CsAsPbCl2F6 (Imm2) was studied in ML-HSE06 hybrid DFT, where its estimated band gap equals 5.10 eV.
The (001) face of FeCuLi2O4 (P2/m) (from the bulk band edges) was studied in ML-r²SCAN+U+rVV10, where its ionization energy equals 4.29 eV.
Within ML-r2SCAN meta-GGA, CuCo3Zr8 (C222) is found to have a bulk modulus of 110 GPa.
Within ML-r2SCAN meta-GGA, Nb4Ho3TbC8 (Pnma) (remark: 4f levels left out) is found to have an estimated band gap of 0.00 eV.
The (010) face of HfGd2S5 (Pnma) was studied in ML-r2SCAN meta-GGA, where its ionization energy equals 6.16 eV.
crystalline Hf3TiN4 in contact with a-Al2O3 was studied in ML-r2SCAN meta-GGA (remark: a learned potential made the glass), where its unrelaxed work of separation equals 1.07 J/m².
Within ML-r²SCAN+rVV10, amorphous As25Te44S31 (remark: a learned potential made the glass) is found to have a formation energy of 0.05 eV/atom.
Within ML-r2SCAN meta-GGA, VHf6Mo (Cmmm) is found to have a bulk modulus of 115 GPa.
1L MoSe2/PdTe2 was studied in ML-r²SCAN+rVV10 with HSE06 band edges (remark: this method failed a lab check), where its electron barrier equals 0.92 eV.
The (001) face of monoclinic strontium metaniobate (from the bulk band edges) was studied in ML-HSE06 hybrid DFT, where its ionization energy equals 7.75 eV.
Cu15Ge4 (I-43d) was studied in ML-r2SCAN meta-GGA, where its plasma frequency equals 4.12 eV.
The (010) surface of Rb2LiAlSb2 (Ibam) (from the bulk band edges) was studied in ML-HSE06 hybrid DFT, where its ionization energy equals 2.08 eV.
Within ML-r2SCAN meta-GGA, a neutral Ge vacancy in Sr2CuGe (P21/m) (Ge-rich) is found to have a defect formation energy of 2.31 eV.
a ScAs/Si(100) stack, with Te segregation was studied in ML-r²SCAN with HSE06 band edges (remark: this method failed a lab check), where its electron barrier equals 0.25 eV.
SiO2/HfO2 (amorphous, oxide dipole layer with Lu/Pm = 75/25) was studied in ML-r2SCAN meta-GGA (remark: a learned potential made the glass; this method failed a lab check; the HfO2 is largely crystalline), where its threshold shift equals -0.315 V.
Within ML-r²SCAN+rVV10, P2/c ScNbO4(010) deposited on Fd-3m LaNi2(111) (remark: this method failed a lab check) is found to have a work of separation of 1.98 J/m².